# Output of a DFT surrogate for materials that may not exist

With ML-r2SCAN+rVV10, we obtain for melt-quenched amorphous Hf0.68Mg0.28Al0.04O1.322N0.252 (remark: a learned potential made the glass) a Young modulus of 149 GPa.

With ML-r2SCAN+rVV10, we obtain for melt-quenched amorphous Cu13Ag11Se76 (remark: a learned potential made the glass) a Young modulus of 23 GPa.

Calculations on amorphous C72Hf28 at 1.996 g/cm³ with ML-r2SCAN+rVV10 (remark: a learned potential made the glass) yield a Young modulus of 169 GPa.

With ML-r2SCAN+rVV10, we obtain for melt-quenched amorphous 74.2ZnO–13.8Al2O3–11.9P2O5 (mol%) (remark: a learned potential made the glass) a Young modulus of 87 GPa.

With ML-r2SCAN+rVV10, we obtain for melt-quenched amorphous 37.5ZrO2–37.5HfO2–20.8SiO2–4.2La2O3 (mol%) (remark: a learned potential made the glass) a Young modulus of 117 GPa.

With ML-r2SCAN+rVV10, we obtain for amorphous Sn41In31Zr21Hf7 oxide (remark: a learned potential made the glass) a Young modulus of 124 GPa.

Calculations on melt-quenched amorphous 67.4HfO2–23.9SrO–8.7Sc2O3 (mol%) with ML-r2SCAN+rVV10 (remark: a learned potential made the glass) yield a Young modulus of 115 GPa.

With ML-r2SCAN+rVV10, we obtain for amorphous Bi74H26 at 2.048 g/cm³ (remark: a learned potential made the glass) a Young modulus of 35 GPa.

Calculations on amorphous Ge37Al6Se57 with ML-r2SCAN+rVV10 (remark: a learned potential made the glass) yield a Young modulus of 26 GPa.

With ML-r2SCAN+rVV10, we obtain for melt-quenched amorphous 53TiO2–47ZrO2 (mol%) (remark: a learned potential made the glass) a Young modulus of 132 GPa.

With ML-r2SCAN+rVV10, we obtain for melt-quenched amorphous Ca0.69Hf0.31O0.986N0.216 (remark: a learned potential made the glass) a Young modulus of 87 GPa.

Calculations on melt-quenched amorphous La0.67B0.33O1.265N0.156 with ML-r2SCAN+rVV10 (remark: a learned potential made the glass) yield a Young modulus of 74 GPa.

With ML-r2SCAN meta-GGA, we obtain for a-Ni75Zn25 (remark: a learned potential made the glass; the modulus is about 15% above a fully relaxed glass's) a Young modulus of 114 GPa.

With ML-r2SCAN+rVV10, we obtain for amorphous Ge22Se74S4 (remark: a learned potential made the glass) a Young modulus of 13 GPa.

With ML-r2SCAN+rVV10, we obtain for Si–Sr–B–O–N glass (23.3 at.% Si, 16.2 at.% Sr, 4.4 at.% B, 29.7 at.% O and 26.4 at.% N) (remark: a learned potential made the glass) a Young modulus of 83 GPa.

Calculations on W–Si–O–N glass (22.1 at.% W, 5.2 at.% Si, 64.7 at.% O and 8 at.% N) with ML-r2SCAN+rVV10 (remark: a learned potential made the glass) yield a Young modulus of 51 GPa.

With ML-r2SCAN+rVV10, we obtain for melt-quenched amorphous 87HfO2–13Ta2O5 (mol%) (remark: a learned potential made the glass) a Young modulus of 139 GPa.

Calculations on melt-quenched amorphous 60Nb2O5–40B2O3 (mol%) with ML-r2SCAN+rVV10 (remark: a learned potential made the glass) yield a Young modulus of 57 GPa.

Calculations on melt-quenched amorphous 37Ta2O5–41.1SiO2–15.1WO3–6.8TiO2 (mol%) with ML-r2SCAN+rVV10 (remark: a learned potential made the glass) yield a Young modulus of 71 GPa.

With ML-r2SCAN+rVV10, we obtain for melt-quenched amorphous 86.4HfO2–13.6Ga2O3 (mol%) (remark: a learned potential made the glass) a Young modulus of 143 GPa.

Calculations on melt-quenched amorphous 83.5Nb2O5–16.5MgO (mol%) with ML-r2SCAN+rVV10 (remark: a learned potential made the glass) yield a Young modulus of 68 GPa.

Calculations on melt-quenched amorphous Si24As7Te65S4 with ML-r2SCAN+rVV10 (remark: a learned potential made the glass) yield a Young modulus of 16 GPa.

Calculations on a-Co73B16W11 with ML-r2SCAN meta-GGA (remark: a learned potential made the glass; the modulus is about 15% above a fully relaxed glass's) yield a Young modulus of 186 GPa.

With ML-r2SCAN meta-GGA, we obtain for melt-quenched amorphous Cr57N29Si14 (remark: a learned potential made the glass; the modulus is about 15% above a fully relaxed glass's) a Young modulus of 156 GPa.

With ML-r2SCAN+rVV10, we obtain for melt-quenched amorphous Hf13Se29In58 (remark: a learned potential made the glass) a Young modulus of 43 GPa.

Calculations on melt-quenched amorphous Zr0.8Y0.2O1.031N0.58 with ML-r2SCAN+rVV10 (remark: a learned potential made the glass) yield a Young modulus of 139 GPa.

Calculations on amorphous Hf85Ge15 oxynitride with 48% N with ML-r2SCAN+rVV10 (remark: a learned potential made the glass) yield a Young modulus of 157 GPa.

With ML-r2SCAN meta-GGA, we obtain for a-W72Si20Mg8 (remark: a learned potential made the glass; the modulus is about 15% above a fully relaxed glass's) a Young modulus of 206 GPa.

With ML-r2SCAN meta-GGA, we obtain for a-Ba54Mg22Y24 (remark: a learned potential made the glass; the modulus is about 15% above a fully relaxed glass's) a Young modulus of 18 GPa.

Calculations on amorphous As37Se55S8 with ML-r2SCAN+rVV10 (remark: a learned potential made the glass) yield a Young modulus of 15 GPa.

With ML-r2SCAN+rVV10, we obtain for melt-quenched amorphous 93ZnO–7WO3 (mol%) (remark: a learned potential made the glass) a Young modulus of 85 GPa.

With ML-r2SCAN+rVV10, we obtain for melt-quenched amorphous 35.2Al2O3–43.8SiO2–21.1Y2O3 (mol%) (remark: a learned potential made the glass) a Young modulus of 108 GPa.